Estimated by a model fitted to DFT

ZrO2 (P42/nmc), +1 state of Pt in interstitial configuration, tetragonal
functional: ML-r2SCAN
migration enthalpy: 1.68 eV

bixbyite In2O3, O_In-V_O complex
functional: ML-estimated HSE06
defect-pair binding energy for O_In(-1) + v_O(+2) → O_In–v_O(+1): 2.33 eV